Values estimated by a neural network for real and hypothetical materials:

When cubic LiF(100)/cubic LaP(100) is calculated with ML-r²SCAN+rVV10 (remark: this method failed a lab check), the work of separation per unit area is 0.4 J/m^2.
When La2Zr2O5S2 [I4/mmm] is calculated with ML-HSE06, the electronic contribution to the dielectric constant is 4.7.